Estimated by a model fitted to DFT

## ferroelectric orthorhombic HfO2, As–vacancy complex (As_{O}–V_{Hf})
estimated HSE results
remark: shallow levels aren't counted
transition level above valence band (-1/-3): 3.24 eV